Machine-learning estimates, not calculations

ferroelectric orthorhombic HfO2, defect pair of a Hf vacancy and a vanadium interstitial by ML-estimated HSE (remark: shallow levels aren't counted) → charge-state transition level (2+/+) referenced to the VBM 0.93 eV